Estimates, from a fitted model

# ML-estimated fundamental band gap [eV]; ML-estimated melting point [K]; ML-estimated Young's modulus [GPa]; ML-estimated bulk modulus B [GPa]
Nb4SnO11 is 2.9, 1500, 150, 147
P3Br8 is 3.5, 260, 12, 7.4
BaNbNS2 is 1.2, 1600, 90, 65
HgAs3H2C2Br is 2.3, 560, 20, 15.1
Er3BiS6 (Pnnm) is 1.5, 1700, 90, 66
BaCdCu2Se4 (Ama2) is 1.4, 1100, 51, 46.1
Na0.06K1.94AuAsS4 is 2.1, 820, 23, 19.2
Sr2Zn0.9Ni0.1TeO6 is 4.1, 1800, 130, 141
ordered Na1.5Cs0.5Te is 2.7, 1100, 22, 17.0
K2ZnCr2Cu2S7 is 1.1, 1200, 63, 48.1
Al2Si3N6 is 5.4, 2000, 330, 209
Hg2GeTe4 is 0.57, 810, 38, 31.9
As0.3P0.7I3Cl6 is 2.0, 330, 11, 8.6
Mo0.61W0.39O2 (P63/mmc) is 0.9, 1900, 270, 234
Zn0.3Cd0.7S (P63mc) is 2.7, 1600, 57, 64
Li2ZnSiGe2 is 0.75, 970, 110, 63